formula; space group; system; functional; result
SrAl6O10; Cm; -; ML-r2SCAN meta-GGA; electron Fröhlich coupling constant 2.82
TaCoIrCu; F-43m; -; ML-r2SCAN meta-GGA; mean-field critical temperature 315 K
Ag9 Au10 Ni11 Sn1 Zn2; R3̄, rhombohedral; -; ML-r2SCAN meta-GGA; electronic density of states N(EF) with SO coupling 0.516 per eV per atom
GdBO3; R-3c; at 300 K; ML-r2SCAN meta-GGA; c-axis lattice thermal conductivity 4.0 W m-1 K-1
Dy3MgAlSe7; P63; at 300 K; ML-r2SCAN meta-GGA; phonon thermal diffusivity 0.67 mm²/s
Ga5 Ni2 Pd1; Immm, orthorhombic; -; ML-r2SCAN meta-GGA; ωp,max 6.45 eV
As3 Ca2 Pt7 Sc1; I4̄m2, tetragonal; -; ML-r2SCAN meta-GGA; colour parameter L* 78.4
Bi3 Mg3 Pr1; R3̄, rhombohedral; -; ML-r2SCAN+rVV10; vt 1.97 km s⁻¹